Properties predicted by machine learning

| Compound | Space group | Method | Absolute DOS spin polarization at EF [%] |
|---|---|---|---|
| Ag2Fe7 | Fmmm | ML-DFT (r2SCAN) | 52 |